Task: estimate the ML model of a dielectric-dependent hybrid+SOC result for the junction between PbHfO3 and CaZr0.75Ti0.25O3 on PrScO3(001) (remark: this method failed a lab check).
Answer: E_v(first layer) - E_v(second layer) 1.12 eV

Q: What does an ML model of a dielectric-dependent hybrid+SOC give for β-Al1.5In0.5O3/β-Al0.5In0.25Ga1.25O3 on β-Al1.25In0.5Ga0.25O3(−201) (remark: this method failed a lab check)?
A: The E_v(first layer) - E_v(second layer) is -0.24 eV.

Q: What does an ML model of a dielectric-dependent hybrid+SOC give for the junction between β-Al0.75In0.25GaO3 and β-Al0.75In0.5Ga0.75O3 on β-Al0.75In0.5Ga0.75O3(010) (remark: this method failed a lab check)?
A: The E_v(first layer) - E_v(second layer) is 0.02 eV.

Q: What does an ML model of a dielectric-dependent hybrid+SOC give for the junction between SrZr0.75Sn0.25O3 and Sr0.5Pb0.5HfO3 on LaScO3(001) (remark: this method failed a lab check)?
A: The E_v(first layer) - E_v(second layer) is -1.35 eV.

Task: estimate the ML model of a dielectric-dependent hybrid+SOC result for the junction between β-AlIn0.25Ga0.75O3 and β-Al0.5In0.25Ga1.25O3 on β-Ga2O3(010) (remark: this method failed a lab check).
Answer: E_v(first layer) - E_v(second layer) -0.18 eV

Q: What does an ML model of a dielectric-dependent hybrid+SOC give for the junction between PbHfO3 and Ba0.5Sr0.5TiO3 on SrHfO3(001) (remark: this method failed a lab check)?
A: The E_v(first layer) - E_v(second layer) is 0.40 eV.

Task: estimate the ML model of a dielectric-dependent hybrid+SOC result for the junction between β-(In0.125Ga0.875)2O3 and β-(Al0.625Ga0.375)2O3 on β-Al1.25In0.25Ga0.5O3(010) (remark: this method failed a lab check).
Answer: E_v(first layer) - E_v(second layer) 0.06 eV

Task: estimate the ML model of a dielectric-dependent hybrid+SOC result for the junction between SrZr0.25Ge0.75O3 and LaScO3 on LaInO3(001) (remark: this method failed a lab check).
Answer: E_v(first layer) - E_v(second layer) 0.15 eV

Task: estimate the ML model of a dielectric-dependent hybrid+SOC result for β-Al1.25In0.25Ga0.5O3/β-In0.25Ga1.75O3 on β-Al0.5Ga1.5O3(010) (remark: this method failed a lab check).
Answer: E_v(first layer) - E_v(second layer) -0.12 eV

Q: What does an ML model of a dielectric-dependent hybrid+SOC give for Ca0.5Pb0.5ZrO3/SrSnO3 on BiScO3(001) (remark: this method failed a lab check)?
A: The E_v(first layer) - E_v(second layer) is 1.74 eV.

Q: What does an ML model of a dielectric-dependent hybrid+SOC give for the junction between Na0.5Ag0.5TaO3 and LaScO3 on SrTiO3(001) (remark: this method failed a lab check)?
A: The E_v(first layer) - E_v(second layer) is 0.46 eV.

Q: What does an ML model of a dielectric-dependent hybrid+SOC give for the junction between PbTiO3 and BiScO3 on SrTiO3(001) (remark: this method failed a lab check)?
A: The E_v(first layer) - E_v(second layer) is 0.16 eV.

Q: What does an ML model of a dielectric-dependent hybrid+SOC give for the junction between β-Al1.25In0.5Ga0.25O3 and β-AlIn0.5Ga0.5O3 on β-Ga2O3(001) (remark: this method failed a lab check)?
A: The E_v(first layer) - E_v(second layer) is -0.16 eV.

Task: estimate the ML model of a dielectric-dependent hybrid+SOC result for the junction between AgNbO3 and AgTaO3 on BiInO3(001) (remark: this method failed a lab check).
Answer: E_v(first layer) - E_v(second layer) 0.25 eV

Task: estimate the ML model of a dielectric-dependent hybrid+SOC result for the junction between K0.5Na0.5TaO3 and KTaO3 on GdScO3(001) (remark: this method failed a lab check).
Answer: E_v(first layer) - E_v(second layer) 0.02 eV

Q: What does an ML model of a dielectric-dependent hybrid+SOC give for the junction between β-Al1.25In0.25Ga0.5O3 and β-Al1.5In0.25Ga0.25O3 on β-Al1.25Ga0.75O3(−201) (remark: this method failed a lab check)?
A: The E_v(first layer) - E_v(second layer) is 0.07 eV.